Estimated by a model fitted to DFT

Compound & Functional & Work of separation [J/m²] \\
\hline
Co2B(110) on a Mg(0001) substrate & ML-predicted r²SCAN+rVV10 & 2.94 \\